These calculated values have been blurred a little, so none is exact

At the approximate hybrid DFT (HSE06) level, Na_i migration in α-quartz germania (q = +1) (remark: 1 of the search's elastic bands or relaxations gave no result, which could hide a lower path) shows a migration barrier (along [0 0 1]) of 0.22 eV. According to approximate hybrid DFT (HSE06), the S–vacancy pair moving on the C sublattice in diamond-cubic carbon (q = 0) (remark: The program warned of excitonic_instability at the lowest form or on the highest hop, so an electronic state may not be the lowest) has a migration barrier (in all three dimensions) of 7.63 eV. At the approximate hybrid DFT (HSE06) level, a nearest-neighbor Sc_Hf–V_O pair in ferroelectric orthorhombic hafnia shows a binding energy (positive if they attract) (Sc_Hf(-1) + v_O(+2) → Sc_Hf–v_O(+1)) of 0.65 eV. According to approximate hybrid DFT (HSE06), a nearest-neighbor C_Si–K_i pair in low quartz (silica) has a transition level above valence band (+1/0) of 5.68 eV. According to approximate hybrid DFT (HSE06), Zr migration by the interstitial mechanism in GaP [F-43m] (zinc-blende, charge +1, unpaired electrons: 3) (remark: If the spin changes on the way, to 1 unpaired electrons, the barrier in r2SCAN could be as low as 1.49 eV; If the spin changes on the way, to 1 unpaired electrons, the barrier in HSE06 could be as low as 1.59 eV) has a migration barrier (in all three dimensions) of 2.38 eV. According to approximate hybrid DFT (HSE06), a nearest-neighbor Ga_Zr–N_O pair in m-zirconium dioxide has a transition level above valence band (+4/+3) of 0.15 eV. At the approximate hybrid DFT (HSE06) level, a nearest-neighbor Ta_Mo–V_Mo pair in molybdenite (molybdenum disulphide) [P6_3/mmc, #194] shows a binding energy (positive if they attract) (between neutral defects) of 0.61 eV. At the approximate hybrid DFT (HSE06) level, a nearest-neighbor Al_Y–Ge_Y pair in bixbyite yttria shows a binding energy (positive if they attract) (Al_Y(+1) + Ge_Y(+1) → Al_Y–Ge_Y(+2)) of 0.73 eV.